ML estimates for real and hypothetical materials:

[ML-HSE] Al₂(SeO₃)₃ (aluminium selenite) (space group P6₃/m, no. 176), (10-11) surface plane, from the bulk band edges: IP = 8.0 eV
[ML-HSE] S8 Sr1 V4(011) surface (space group P2₁2₁2₁, no. 19), from the bulk band edges: IP = 6.0 eV